Mg9As2P4 in P-3 by ML-r2SCAN => optical dielectric constant calculated with r2SCAN 8.3
film of Nowotny–Juza LiZnN(110) on trigonal Mg3Sb2(0001) by ML-r²SCAN+rVV10 (remark: this method failed a lab check) => work of interfacial separation 1.44 J m⁻²